At the ML-r2SCAN+rVV10 with HSE06 band edges level, orthorhombic BaTiO3(010) on a rhombohedral Al2O3(11-23) substrate, lattice match 2 shows a hole barrier from the film into the substrate of 0.13 eV.

At the ML-r2SCAN+rVV10 with HSE06 band edges level, the cubic ZrN(100)/rhombohedral LaAlO3(10-14) interface (remark: this method failed a lab check) shows an electron barrier height of 0.68 eV.

According to ML-r2SCAN+rVV10 with HSE06 band edges, R-3m YOF(0001) on P63mc InN(10-10) has a hole barrier from the film into the substrate of -2.06 eV.

At the ML-r²SCAN level, AgW on top of SiO2 (remark: a learned potential made the glass) shows an unrelaxed work of adhesion of 0.37 J/m2.

According to ML-r2SCAN with HSE06 band edges, MgGa2 on c-BN(110) (remark: this method failed a lab check) has an electron barrier height of 2.28 eV.

According to ML-r²SCAN, Sb and Rh on each other's sites in RhSb2 [P21/c] (charge: 0) has a swap energy ΔE_swap for two nearby atoms of 4.38 eV.

According to ML-RPBE, the (01-12) surface of As2SnS6 [P-3m1] has a RPBE adsorption energy of C of 3.93 eV.

At the ML-r2SCAN+rVV10 level, CaRuF5 [C2/c] shows an estimated bandgap of 0.83 eV.

According to ML-r2SCAN+U+rVV10, Mn(SeO4)2 [C2/m] has an effective mass of holes of 7.6 m_e.

At the ML-HSE06 level, the (10-11) surface of Sc3WO6 [R-3] (from the bulk band edges) shows a valence band maximum below the vacuum level of 4.27 eV.

At the ML-r2SCAN+rVV10 level, bilayer MoCoTeO6 (remark: this method failed a lab check) shows a separation work of 0.543 J/m2.

According to ML-r2SCAN+D4, the neutral point defect V(Se) in InSe2 [P-1] (selenium-rich environment) has an E_f of 0.70 eV.

At the ML-r2SCAN+rVV10 level, amorphous C38Ca62 at 2.777 g/cm³ (remark: a learned potential made the glass) shows a Young modulus of 58 GPa.

According to ML-HSE06+SOC, the InxGa1−xAs (x = 0.125)/Al0.5Ga0.5As0.6875Sb0.3125 interface grown on InP(001) (remark: this method failed a lab check) has a hole barrier from the first layer into the second layer of 0.05 eV.

At the ML-r²SCAN level, the a-SiO2/a-HfO2 interface with Ac–Ge oxide interlayer (cation ratio 50:50) (remark: a learned potential made the glass; this method failed a lab check; the HfO2 is largely crystalline) shows a threshold-voltage change (ΔVTH) of -0.412 V.

According to ML-r²SCAN, the (010) facet of CuSrO3 [Fmmm] has a specific surface energy of 0.56 J/m2.

At the ML-r2SCAN on a learned potential's paths level, Fe(i) migration in ordered FeGa0.5Al0.5 [I4mm] (path: the easiest) shows an activation energy for migration of 0.43 eV.

According to ML-r²SCAN, the (001) facet of ReMnRh6 [P4/mmm] has a WF of 4.52 eV.

According to ML-r2SCAN+rVV10, Mg6Ni3CdBe2Sb3Te6 [P3m1] has a bulk modulus B of 66 GPa.

At the ML-r²SCAN level, Y2O(CN2)2 [C2/c] shows an effective mass of holes of 1.64 m_e.

According to ML-r2SCAN with HSE06 band edges, the point defect O(i) in Gd3Ta2Fe3O14 [I213] (defect formation energy minimized over growth conditions) (remark: further charges may be stable) has a formation energy with the Fermi level at midgap of 2.16 eV.

At the ML-r2SCAN+rVV10 level, CuPd(110) bonded to bismite-type Bi2O3(010) (remark: this method failed a lab check) shows a work of interfacial separation per unit area of 0.96 J/m2.

According to ML-HSE06, the (10-17) surface of CsPaP2 [R-3m] (from the bulk band edges) has a valence band maximum below the vacuum level of 3.49 eV.

According to ML-r²SCAN, BaCaU2O8 [P21/m] has a bulk modulus B of 100 GPa.